Formula  Symmetry  Case  Theory  Surface energy [J/m²]
Nb$_{2}$O$_{9}$Sr$_{4}$  P321, no. 150  (10-10) slab  ML-r²SCAN  0.93
Cd$_{3}$Ta$_{5}$  P4/mmm, no. 123  (111) slab  ML-r²SCAN  1.94
AgNbS$_{2}$  P3m1, no. 156  (10-13) slab  ML-r2SCAN+rVV10  0.91
As$_{4}$In$_{6}$Mn$_{2}$P$_{4}$Sr  I4mm, no. 107  (102) slab  ML-r²SCAN  0.61
Hf6PGaN2  Fm-3m  (111) surface  ML-r²SCAN  1.84
AlCuZn  P2$_{1}$/m, no. 11  (001) slab  ML-r²SCAN  0.99
Rb6I5Br  C2/m  (010) surface  ML-r2SCAN+rVV10  0.21
B$_{23}$RhSn$_{36}$  Pmm2, no. 25  (110) slab  ML-r²SCAN  0.89
La$_{3}$Si$_{8}$Sm  Pmm2, no. 25  (111) slab  ML-DFT-LDA  1.03
Bi5Rh3Se2  P-3m1  (0001) surface  ML-r²SCAN  0.19
Ge$_{5}$La$_{8}$P  R3m, no. 160  (11-23) slab  ML-r²SCAN  0.92
In4SiSb2Te  I-42m  (110) surface  ML-r²SCAN  0.48
Bi$_{2}$Cu$_{2}$O$_{4}$SrTe$_{2}$  I4/mmm, no. 139  (001) slab  ML-r2SCAN+rVV10  0.39
Ca$_{3}$GeO$_{5}$  P4/ncc, no. 130  (001) slab  ML-r2SCAN+rVV10  1.32
C$_{13}$H$_{22}$O  P2$_{1}$, no. 4  (001) slab  ML-r²SCAN  0.05
C$_{3}$Hf$_{2}$NdSnTa  P6$_{3}$mc, no. 186  (10-12) slab  ML-r²SCAN  1.81